Estimates, from a fitted model

As for EuTi<sub>12</sub>Fe<sub>2</sub>Si<sub>5</sub>C<sub>9</sub>, its ML-estimated Debye temperature Θ_D is 620 K.